Estimated by a model fitted to DFT

ML-HSE06 predicts that the nearest-neighbour configuration of Ta on the Ga sublattice and substitutional Ca on the Ga site in β-Ga2O3 has a defect-pair binding energy for Ca_Ga(-1) + Ta_Ga(+2) → Ca_Ga–Ta_Ga(+1) of 1.03 eV.
estimated HSE06 gives Na occupying one Al site next to a single Lu atom replacing Al in wurtzite AlN a complex binding energy for total charge 0 of 0.21 eV.
surrogate HSE06 predicts that the Re_Ga-Sc_Ga complex in wurtzite GaN has a binding energy (attraction positive) for Re_Ga(+2) + Sc_Ga(0) → Re_Ga–Sc_Ga(+2) of 0.16 eV.
estimated HSE06 gives the first-neighbour pair formed by a single Re atom replacing Si and an extra Ni atom between lattice sites in orthorhombic Si2N2O a binding energy of the complex formed via Re_Si(-1) + Ni_i(0) → Re_Si–Ni_i(-1) of 1.15 eV.
ML-predicted HSE06 predicts that the nearest-neighbour pair of the Mn_Mo substitutional defect and one W atom in place of a host Mo atom in 2H-MoS2 in P63/mmc has a complex binding energy for total charge +1 of -0.2 eV.
ML-HSE06 gives Se substituting for As and N at an interstitial site side by side in zinc-blende GaAs a binding energy when E_F lies at the valence band's top of -0.16 eV.
ML-predicted HSE06 gives the Hf_O-Cu_i pair in monoclinic HfO2 in P21/c a binding energy with the Fermi level at mid-gap of 0.09 eV.
ML-predicted HSE06 predicts that a Na atom occupying a W site paired with Te at a Se site in 2H-WSe2 has a binding energy of the neutral pair of 0.55 eV.